# A fitted model's guesses for known or invented materials

When LiAlVF6 (Pbam) (at 300 K) is calculated with ML-r²SCAN+U, the kL (no isotope scattering) is 5.1 W m-1 K-1.
We ran ML-r²SCAN on Ca5MgO6 (Pm) and found that its mh* is 1.94 mₑ.
We ran ML-r²SCAN on Rh2Pd2In (Immm) and found that its enthalpy of formation is -0.16 eV atom⁻¹.
When NiRh2Bi3 (Pnma) is calculated with ML-r²SCAN+rVV10, the predicted E_gap is 0.00 eV.
We ran ML-r²SCAN and r²SCAN+rVV10 on BaYAgTeSe2 (Cmcm) and found that its low-frequency dielectric constant is 14.9.
When RbAu(ClO3)4 (C2) is calculated with ML-r²SCAN (remark: without LO-TO splitting), the highest optical phonon frequency at Γ is 1160 1/cm.
We ran ML-r²SCAN on V_Gd⁰ in CaGdTl2 (P4/mmm) (Gd-rich) and found that its defect formation enthalpy ΔHf is 1.63 eV.
We ran ML-r²SCAN+rVV10 with HSE06 band edges on P-3m1 Sc2C(0001) on P21 HfZrO4(102) [ferroelectric hafnia (210)] (remark: this method failed a lab check) and found that its Schottky barrier height for electrons is 0.80 eV.
When Rh(001) bonded to BaO-terminated cubic perovskite-type BaSnO3(001) is calculated with ML-r²SCAN+rVV10 (remark: this method failed a lab check), the interfacial work of separation is 1.02 J/m^2.
When β-(In0.25Ga0.75)2O3/β-Al1.25In0.25Ga0.5O3, coherently strained to (010)-oriented β-Ga2O3 is calculated with an ML model of a dielectric-dependent hybrid with spin–orbit coupling (remark: this method failed a lab check), the valence band offset of the first layer with respect to the second layer is 0.17 eV.
When Al on Zn's site in Cu2ZnGeTe4 (I-4) (in the growth that favours it most) is calculated with ML-r²SCAN+rVV10 with HSE06 band edges (remark: further charges may be stable), the formation energy with the Fermi level at midgap is 0.36 eV.
When monolayer ZrS2 on Cd(0001) is calculated with ML-r²SCAN+rVV10, the rigid work of separation is 0.59 J/m^2.
We ran ML-r²SCAN+rVV10 on amorphous hafnium zinc tantalum oxynitride (Zn/(Hf+Zn+Ta) = 0.26, Ta/(Hf+Zn+Ta) = 0.24, N/(N+O) = 0.3) (remark: a learned potential made the glass) and found that its modulus of elasticity in tension is 138 GPa.
We ran ML-r²SCAN with HSE06 band edges on AlN(10-10) contacted by YH2 (remark: this method failed a lab check) and found that its Schottky barrier height for electrons is 2.20 eV.
We ran ML-r²SCAN+rVV10 on Au(111) bonded to rock salt-type KBr(110) (remark: this method failed a lab check) and found that its interfacial work of separation is 0.44 J/m^2.
When Tl in Ru at 500 K is calculated with ML-r²SCAN, the GB segregation free energy is -0.98 eV.
When Pm-3m ScAl3(100)/Pm-3m ZrRh3(111) is calculated with ML-r²SCAN+rVV10 (remark: this method failed a lab check), the interfacial work of separation is 4.57 J/m^2.
We ran ML-r²SCAN on Sc2MnGaC (P4/mmm) and found that its predicted E_gap is 0.00 eV.
When the P6_3/mmc WS2(0001)/P6_3mc GaN(11-20) heterojunction, coincidence cell 2 is calculated with ML-r²SCAN+rVV10 with HSE06 band edges, the valence band offset of the film with respect to the substrate is 0.95 eV.
When amorphous Zn0.7Zr0.2In0.1O1.25 is calculated with ML-r²SCAN+rVV10 (remark: a learned potential made the glass), the E_form is -2.10 eV atom⁻¹.
We ran ML-r²SCAN+rVV10 on the (0001) surface of Mn4CrInPtSe (P-6m2) and found that its surface energy is 0.91 J/m^2.
When lithium calcium silicate (Li2CaSiO4) (I-42m) is calculated with ML-TASK, the predicted E_gap is 7.69 eV.
When Bi2Ni2Te5 (P-4c2) is calculated with ML-r²SCAN, the predicted E_gap is 0.00 eV.
We ran ML-r²SCAN on Ca24Ru5VO36 (P-3) (remark: without LO-TO splitting) and found that its highest optical phonon frequency at Γ is 673 1/cm.